Machine-learning estimates, not calculations

Within ML-estimated HSE06, a $\mathrm{S_{O}}$-$\mathrm{C_{Al}}$ pair in α-Al$_{2}$O$_{3}$ [R-3c] is found to have a binding energy of the complex (positive means attraction) for Fermi level at the conduction band minimum of 3.19 eV. Within ML-HSE06, a $\mathrm{Y_{Ga}}$-$\mathrm{C_{Ga}}$ pair in As1 Ga1 is found to have a binding energy of the complex (positive means attraction) for Fermi level at the valence band maximum of 0.38 eV. Zr on Si's site next to interstitial Be in alpha-quartz SiO2 [P3221] was studied in ML-estimated HSE06, where its binding energy of the complex (positive means attraction) for neutral pair from neutral constituents equals 0.65 eV. Within estimated HSE06, Cd on Si's site next to Zn on Si's site in 4H-SiC [P63mc] is found to have a binding energy of the complex (positive means attraction) for neutral pair from neutral constituents of 0.45 eV. Within ML-estimated HSE06, As on Ga's site next to interstitial Ga in beta-Ga2O3 [C2/m] is found to have a binding energy of the complex (positive means attraction) for Fermi level at the host's own trapped hole's level of -1.82 eV. A $\mathrm{Ni_{i}}$-$\mathrm{K_{i}}$ pair in monoclinic HfO$_{2}$ [P2$_{1}$/c] was studied in ML-estimated HSE06, where its binding energy of the complex (positive means attraction) for Fermi level at the conduction band minimum equals 0.58 eV. Within estimated HSE06, a $\mathrm{Be_{i}}$-$\mathrm{Mg_{Ga}}$ pair in Ga1 Sb1 is found to have a binding energy of the complex (positive means attraction) for ($\mathrm{Mg_{Ga}}$–$\mathrm{Be_{i}}$)$^{-}$ formed from $\mathrm{Mg_{Ga}}^{-}$ + $\mathrm{Be_{i}}^{0}$ of 0.2 eV. A $\mathrm{Sr_{Zn}}$-$\mathrm{Ga_{Zn}}$ pair in Ga1 In1 O4 Zn1 [P2/m] (atomically ordered alloy) was studied in ML-HSE06, where its binding energy of the complex (positive means attraction) for Fermi level in the middle of the gap equals 0.07 eV.